Rough figures, taken from calculations and perturbed at random

1. SnO, Fe_int carrying total charge +1, tetragonal, unpaired electrons: 3: approximate r2SCAN migration barrier (within the (0 0 1) plane) 0.28 eV